Estimates from a network trained on simulations for materials that may not exist (not simulated directly).

Compound  Symmetry  Method  Compression modulus [GPa]
Ba₃Mg₅SiGe₃  R3̄, no. 148  ML-r²SCAN  39.7